1. GaHf$_{2}$La$_{3}$Ba$_{6}$ (space group P2$_{1}$/m): ML-DFT-r2SCAN compression modulus 16 GPa
2. PdCu$_{13}$TiZr$_{4}$Mg$_{2}$ (space group I4/mmm): ML-DFT-r2SCAN compression modulus 133 GPa